A fitted model's guesses for materials that may not exist (not simulated directly).

Calculations on Zr<sub>2</sub>Cu deposited on AlGaN<sub>2</sub> (0001) with ML-r²SCAN yield a γ<sub>int</sub> of -0.76 J m-2.

Calculations on RhGa deposited on Ge (111) with ML-r²SCAN yield a γ<sub>int</sub> of 0.69 J m-2.

With ML-r²SCAN, we obtain for TiH<sub>2</sub> deposited on Si (100), with In segregation a γ<sub>int</sub> of 1.20 J m-2.

With ML-r²SCAN, we obtain for YGa deposited on GaP (110) a γ<sub>int</sub> of -0.50 J m-2.

With ML-r²SCAN, we obtain for ScAs on ZnTe(001) a γ<sub>int</sub> of 0.49 J m-2.

Calculations on IrO<sub>2</sub> deposited on diamond (110) with ML-r²SCAN yield a γ<sub>int</sub> of 3.18 J m-2.

With ML-r²SCAN, we obtain for PdGe deposited on GaP (110) a γ<sub>int</sub> of 0.94 J m-2.

With ML-r²SCAN, we obtain for V2H on SiGe(001) a γ<sub>int</sub> of 0.77 J m-2.

With ML-r²SCAN, we obtain for TaPt2 on In2AsP(001) a γ<sub>int</sub> of 0.97 J m-2.

Calculations on TiOs on 4H-SiC(000-1) with ML-r²SCAN yield a γ<sub>int</sub> of 2.58 J m-2.

With ML-r²SCAN, we obtain for Cr<sub>3</sub>Ge deposited on 3C-SiC (110) a γ<sub>int</sub> of 2.81 J m-2.

With ML-r²SCAN, we obtain for V<sub>2</sub>H deposited on AlAs (001) a γ<sub>int</sub> of 1.05 J m-2.

With ML-r²SCAN, we obtain for Ni2Ge on AlGaN2(0001) a γ<sub>int</sub> of 1.73 J m-2.

Calculations on MgLa deposited on InP (110) with ML-r²SCAN yield a γ<sub>int</sub> of -2.31 J m-2.

With ML-r²SCAN, we obtain for WGe<sub>2</sub> deposited on BP (001) a γ<sub>int</sub> of 1.55 J m-2.

With ML-r²SCAN, we obtain for PdSb<sub>2</sub> deposited on Si (111), with P segregation a γ<sub>int</sub> of 0.57 J m-2.